| Crystal | Functional | Remark | Conduction band offset Ec(AlAs) − Ec(Al0.125Ga0.875As) [eV] |
|---|---|---|---|
| AlGaAs (Al content 12.5%)/AlAs heterojunction, coherently strained to (001)-oriented Si0.5Ge0.5 | ML-HSE06 with spin–orbit coupling | this method failed a lab check | -0.11 |